Note: every value here is a machine-learned estimate of the named method's result; none was calculated or measured. Some random noise has been added.

Checked the estimated r2SCAN+rVV10 work of separation (relaxed, with the impurity staying on whichever surface gives the lower energy) for an overlayer of TiN(001) on rock salt-type TaN(110) with 9.2e14 H atoms per square centimetre at the buried interface (remark: this method has passed no lab check, and failed one on pairs that react) and got 0.7 J/m2.
The table lists the estimated r2SCAN relaxed film-substrate work of separation for the Nb(110)-on-NbO(110) (niobium monoxide structure) interface carrying Cl impurities at 1.3e15 cm⁻² (remark: not checked against measurements) as 1.3 J/m².
Checked the estimated r2SCAN+rVV10 film-substrate work of separation (including relaxation, with the impurity remaining on the surface where it is more stable) for Bi(0001) on TaN(10-10) (tungsten carbide structure) with an amount of Zr equivalent to 1.50 ML between them (remark: this method has passed no lab check, and failed one on pairs that react) and got 2.6 J/m².
Turning to the Co(0001)/BaO(001) (rock salt structure) interface after the addition of H impurities at 5.3e14 cm⁻² (remark: not checked against measurements), the estimated r2SCAN relaxed work of separation (impurity left on the energetically preferred surface) amounts to 0.9 J/m2.
The entry for molybdenum disilicide-type MoSi2(101) covered first with F at 1.22 monolayer coverage and then with Tl(0001) (remark: this method has passed no lab check, and failed one on pairs that react) records the estimated r2SCAN+rVV10 separation energy per unit area (after relaxation, impurity kept on the side that minimizes the energy) as about 0.57 J/m².
Modelling the Cr(110)/fluorite-type SrF2(111) interface after the addition of an amount of H equivalent to 0.72 ML (remark: not checked against measurements) with estimated r2SCAN, one finds that the relaxed separation energy per unit area is about 0.2 J/m².
Estimated r2SCAN+rVV10 | the Sr(001)-on-Ti-ended aluminium diboride-type TiB2(0001) interface carrying 4.5 H atoms per square nanometre (remark: this method has passed no lab check, and failed one on pairs that react) | work of separation (relaxed separated slabs minus the joined interface, per unit area, with the impurity on its preferred side) | 1.54 J/m2
Here the relaxed work of separation (impurity left on the energetically preferred surface) for the Ir(111)/RuB2(110) (ruthenium diboride structure) interface after the addition of 3.0 C atoms per square nanometre (remark: not checked against measurements) is given by estimated r2SCAN as 3.25 J/m2.
The table lists the estimated r2SCAN relaxed interfacial work of separation for the Al(001)/rutile-type TiO2(110) boundary decorated with 1.08 ML of Cr (remark: not checked against measurements) as 1.9 J/m².
For Rh(111) on FeB-type TiSi(110) with 8.1 B atoms per square nanometre trapped beneath the film (remark: this method has passed no lab check, and failed one on pairs that react), we find the estimated r2SCAN+rVV10 relaxed interfacial work of separation to be 3.9 J/m².
For a layer of Ru(0001) on a substrate of litharge-type PbO(001) with a sheet density of 4.2e14 Ti atoms per cm² sandwiched between them (remark: this method failed a lab check: a work of adhesion's change between two substrates), estimated r2SCAN+rVV10 gives the relaxed separation work as 1.90 J/m2.
Method: estimated r2SCAN; property: work of adhesion (energy per area to part the interface into relaxed surfaces, leaving the impurity where the energy is lower); structure: a film of TiN(001) on C49-type TiSi2(001) with 7.4e14 atoms/cm² of B at the interface (remark: not checked against measurements); value: 1.54 J/m².
Turning to Sc(0001) deposited over 1.0e15 atoms/cm² of S on TiSi-ended Mn5Si3-type Ti5Si3(0001) (remark: not checked against measurements), the estimated r2SCAN work of separation (relaxed separated slabs minus the joined interface, per unit area, with the impurity on its preferred side) amounts to 1.4 J/m².
Based on estimated r2SCAN+rVV10, the interfacial work of separation (both surfaces relaxed, impurity retained by the one that binds it more strongly) for the CuAu(101)-on-TiSi2(010) (C49 structure) interface carrying 13.6 atoms of F per square nanometre (remark: this method has passed no lab check, and failed one on pairs that react) is estimated at 0.3 J/m².
